{"formula": "Ca2Mg2Ge3P6", "sg": "#115", "xc": "ML-r²SCAN", "electronic permittivity by r2SCAN": 9.7}
{"formula": "Nd2Hf3O8Cl2", "sg": "Pbcn", "xc": "ML-r2SCAN, quasi-harmonic to first order", "mean linear thermal expansion at 300 K by r2SCAN [10⁻⁶/K]": 7.8}
{"formula": "SrAu9Ta12N10", "sg": "#25", "xc": "ML-r²SCAN", "energy of formation [eV per atom]": -0.91}
{"formula": "LaAgGa", "sg": "#62", "xc": "ML-r²SCAN", "shear modulus [GPa]": 23.7}
{"formula": "amorphous Ge23Si15Se38Te24", "xc": "an ML model of a learned potential", "density [g/cm³]": 4.20}
{"formula": "K3ErBr6", "sg": "#14", "xc": "ML-HSE", "remark": "4f levels left out", "estimated band gap [eV]": 5.91}
{"formula": "Hf0.45Al0.32Ba0.23O1.61 glass", "xc": "ML-r2SCAN+rVV10", "remark": "a learned potential made the glass", "Young's modulus [GPa]": 95}
{"formula": "Co14Mg42N44 glass (mass density 2.666 g cm⁻³)", "xc": "ML-r2SCAN+rVV10", "remark": "a learned potential made the glass", "formation energy [eV/atom]": -0.61}
{"formula": "KAlTe", "sg": "#12", "xc": "ML-HSE", "estimated band gap [eV]": 0.64}
{"formula": "Se38Si41Te21 glass", "xc": "ML-r²SCAN", "remark": "a learned potential made the glass", "static dielectric constant": 7.7}
{"formula": "Pt3Te4 deposited on ZnO(000-1)", "xc": "ML-r2SCAN with HSE06 band edges", "remark": "this method failed a lab check", "electron barrier [eV]": 1.86}
{"formula": "Cu3PdGa3Ge2", "sg": "#189", "xc": "ML-r²SCAN", "energy of formation [eV per atom]": -0.05}
{"formula": "Cs3RbGd4Hg4O12", "sg": "R-3", "xc": "ML-r2SCAN+rVV10 and PBEsol", "static permittivity": 11.8}
{"formula": "Mg4Cu2Te3S3", "sg": "#81", "xc": "ML-r²SCAN", "bulk modulus [GPa]": 52}
{"formula": "SrGeZn3", "sg": "#119", "case": "Vac_Ge[0], Ge-rich regime", "xc": "ML-r²SCAN", "defect formation energy [eV]": 1.71}
{"formula": "a-SiO2/(Pb,Sr)O_x/a-HfO2 (Pb:Sr = 50:50 in the interlayer)", "xc": "ML-r²SCAN", "remark": "a learned potential made the glass; this method failed a lab check; the HfO2 is largely crystalline", "threshold shift [V]": -1.103}